Surrogate-model predictions

formula	system	method	pair binding energy (energy released on pairing) for (C$_{\mathrm{i}}$-K$_{\mathrm{i}}$)$^{2-}$ formed from C$_{\mathrm{i}}^{3-}$ + K$_{\mathrm{i}}^{+}$ [eV]
m-hafnium oxide	carbon interstitial next to a potassium interstitial	estimated HSE	1.34